# Estimates from a network trained on simulations for materials that may not exist

formula, symmetry, method, remark, result
Ca₃Se₂Te, Cc, ML-r2SCAN+rVV10, -, "isotopically pure average lattice thermal conductivity at room temperature (r2SCAN, BTE) 1.8 W m-1 K-1"
La3ScSi14GeRh8, I-4m2, ML-r2SCAN meta-GGA, -, estimated band gap 0.0 eV
LaPdSnGe, Cmcm, ML-r2SCAN meta-GGA, -, plasma frequency 4.2 eV
LaDyO₂Cl₂, P4mm, ML-HSE06 hybrid DFT, 4f levels left out, estimated band gap 6.0 eV